Estimates from a network trained on simulations for known or invented materials (not simulated directly).

When a-Ta0.37Se0.35Sb0.28 is calculated with ML-r2SCAN+rVV10 (remark: a learned potential made the glass), the density is 8.79 g/cm³.
We ran ML-r2SCAN+rVV10 on amorphous Al89Lu11 oxynitride with 43% N (remark: a learned potential made the glass) and found that its density is 4.00 g/cm³.
We ran ML-r2SCAN+rVV10 on amorphous zinc gallium indium oxide (Ga/(Zn+Ga+In) = 0.37, In/(Zn+Ga+In) = 0.21) (remark: a learned potential made the glass) and found that its density is 5.73 g/cm³.
When a-Sn0.44Ti0.37Nb0.19O2.1 is calculated with ML-r2SCAN+rVV10 (remark: a learned potential made the glass), the density is 5.26 g/cm³.
When a-Zr0.51Nb0.49O2.24 is calculated with ML-r2SCAN+rVV10 (remark: a learned potential made the glass), the density is 5.01 g/cm³.
When a-In0.45Zn0.22Zr0.21Sn0.12O1.55 is calculated with ML-r2SCAN+rVV10 (remark: a learned potential made the glass), the density is 6.29 g/cm³.
We ran ML-r2SCAN+rVV10 on a-Ti0.91Sc0.09Ox (remark: a learned potential made the glass) and found that its density is 3.93 g/cm³.
We ran ML-r2SCAN+rVV10 on amorphous indium zinc tin oxide (Zn/(In+Zn+Sn) = 0.3, Sn/(In+Zn+Sn) = 0.26) (remark: a learned potential made the glass) and found that its density is 6.53 g/cm³.
We ran ML-r2SCAN+rVV10 on amorphous silicon boron aluminum oxynitride (Si0.52B0.4Al0.08O0.589N0.781) (remark: a learned potential made the glass) and found that its density is 2.49 g/cm³.
We ran ML-r2SCAN+rVV10 on a-In0.37Te0.37Se0.26 (remark: a learned potential made the glass) and found that its density is 5.60 g/cm³.
When a-Zn0.45Sn0.45Al0.1O1.5 is calculated with ML-r2SCAN+rVV10 (remark: a learned potential made the glass), the density is 5.98 g/cm³.
We ran ML-r2SCAN+rVV10 on a-Mg0.54Al0.42Si0.04O1.25 (remark: a learned potential made the glass) and found that its density is 2.99 g/cm³.